Learned estimates of DFT results for possibly hypothetical materials:

BRbSe2 (I-42d)
functional: ML-r²SCAN
electronic permittivity by r2SCAN: 4.90

CaO14Ti2W2Y (Cm)
functional: ML-r²SCAN
electronic permittivity by r2SCAN: 4.85